{"formula": "Hf₃SiO₈", "sg": "I4̄2m, No. 121", "case": "Dy incorporated on the Hf sublattice (Dy(Hf))", "xc": "ML-HSE06", "remark": "further charges may be stable; 4f levels left out", "acceptor level (0/-1) above Ev [eV]": 0.56}
{"formula": "Fe₂IrB", "sg": "Cmcm, No. 63", "xc": "ML-r2SCAN", "free-carrier plasma frequency [eV]": 4.14}
{"formula": "CaW₄O₁₂", "sg": "P4/nbm, No. 125", "xc": "ML-r2SCAN", "formation energy per atom [eV atom⁻¹]": -2.42}
{"formula": "Pm-3m MgAg(111) on P4/nmm BaZrN2(001)", "xc": "ML-r²SCAN+rVV10 with HSE06 band edges", "remark": "this method failed a lab check", "n-type SBH [eV]": 0.43}
{"formula": "Mg₅Ga₆O₁₄", "sg": "C2/m, No. 12", "xc": "ML-r2SCAN", "formation energy per atom [eV atom⁻¹]": -2.46}
{"formula": "ZnYInS₄", "sg": "Imma, No. 74", "case": "300 K", "xc": "ML-r2SCAN", "κ_lat without phonon-isotope scattering [W/m·K]": 4.4}
{"formula": "Sr₂BiInS₅", "sg": "Cmc2₁, No. 36", "case": "(010) surface plane, from the bulk band edges", "xc": "ML-HSE06", "E_vac − E_VBM [eV]": 6.41}
{"formula": "In₆Ga₂Si₂BSb₈P", "sg": "P1̄, No. 2", "xc": "ML-r²SCAN+rVV10", "mean linear CTE at 300 K [×10⁻⁶ K⁻¹]": 5.9}
{"formula": "Ta₂₉PN₅₀", "sg": "Cm, No. 8", "xc": "ML-r2SCAN", "G [GPa]": 108}
{"formula": "tetragonal Ca₄Sb₂O (001)/cubic PbTiO₃ (100)", "xc": "ML-r²SCAN+rVV10 with HSE06 band edges", "valence band offset Ev(film) − Ev(substrate) [eV]": 2.82}
{"formula": "ScHf2AgN", "sg": "P4/mmm", "case": "(001) surface", "xc": "ML-r2SCAN", "surface formation energy [J/m^2]": 1.91}
{"formula": "Be₂GdTaO₆", "sg": "I4/m, No. 87", "xc": "ML-r2SCAN", "formation energy per atom [eV atom⁻¹]": -3.18}
{"formula": "Hf₂InN", "sg": "P6₃/mmc, No. 194", "case": "neutral missing In atom (v(In)), In-rich growth conditions", "xc": "ML-r2SCAN", "defect formation enthalpy ΔHf [eV]": 2.55}
{"formula": "orthorhombic P (010) covered by orthorhombic BaPd (010)", "xc": "ML-r²SCAN+rVV10 with HSE06 band edges", "remark": "this method failed a lab check", "n-type SBH [eV]": 0.10}
{"formula": "ScTi₅Rh₆", "sg": "Cmmm, No. 65", "xc": "ML-r2SCAN", "K0 [GPa]": 192}
{"formula": "hexagonal SrAs (101̄0) covered by monoclinic TaAs₂ (201̄)", "xc": "ML-r²SCAN+rVV10 with HSE06 band edges", "remark": "this method failed a lab check", "n-type SBH [eV]": 0.05}